Machine-learning estimates, not calculations

anatase TiO2, substitutional P on the O site and the Al_Ti substitutional defect side by side by ML-predicted HSE06 => binding energy (positive if they attract) (between neutral defects) 2.53 eV